Surrogate-model predictions for known or invented materials (not calculations)

Sr$_2$InPO$_6$ in C2/m, (111) slab, from the bulk band edges by ML-r2SCAN => ionization energy 5.88 eV
AgAl$_{24}$O$_{36}$ in P2/m, (101) slab, from the bulk band edges by ML-r2SCAN => ionization energy 5.91 eV
Rb$_2$Sn$_9$Sb$_6$Te$_2$Se$_{18}$ in Pmc2$_1$, (100) slab, from the bulk band edges by ML-r2SCAN+rVV10 => ionization energy 4.66 eV
ScIrO$_3$ in Pnma, (410) slab, from the bulk band edges by ML-r2SCAN+U => ionization energy 5.21 eV
Ag$_2$ZnSnTe$_3$S in Cm, (010) slab, from the bulk band edges by ML-HSE06 => ionization energy 5.57 eV
CsRbMo$_3$O$_{10}$ in P-1, (010) slab, from the bulk band edges by ML-HSE06 => ionization energy 7.16 eV
ZnSe$_2$ in Pa-3, (100) slab, from the bulk band edges by ML-r2SCAN => ionization energy 5.08 eV
CdSc$_2$O$_4$ in Fd-3m, (331) slab, from the bulk band edges by ML-HSE06 => ionization energy 6.17 eV
AgScSe$_2$ in C2/c, (010) slab, from the bulk band edges by ML-r2SCAN+rVV10 => ionization energy 5.40 eV
LaWN$_3$ in C2/c, (11-1) slab, from the bulk band edges by ML-r2SCAN => ionization energy 4.60 eV
Ba$_2$GeO$_3$ in P2$_1$/m, (110) slab, from the bulk band edges by ML-r2SCAN => ionization energy 3.30 eV
RbCaI$_3$ in Pnma, (010) slab, from the bulk band edges by ML-r2SCAN+rVV10 => ionization energy 6.10 eV
Rb5Ca3Y6S3F37 in P1, (010) surface, from the bulk band edges by ML-r2SCAN+rVV10 => ionization energy 5.88 eV
BaMgAs$_3$O$_2$N$_5$ in P2$_1$/c, (001) slab, from the bulk band edges by ML-r2SCAN => ionization energy 5.43 eV
Zr$_2$N$_2$O in P6$_3$/mmc, (20-21) slab, from the bulk band edges by ML-r2SCAN => ionization energy 4.75 eV
Pd$_2$Ti$_6$O$_{13}$ in C2/m, (001) slab, from the bulk band edges by ML-r2SCAN+U => ionization energy 5.55 eV